# Surrogate-model predictions for real and hypothetical materials

We ran ML-r2SCAN+rVV10 on amorphous SiO$_2$-GeO$_2$-CaO (molar ratio 58:31:11) (remark: a learned potential made the glass) and found that its formation energy relative to the pure elements is -2.61 eV atom⁻¹.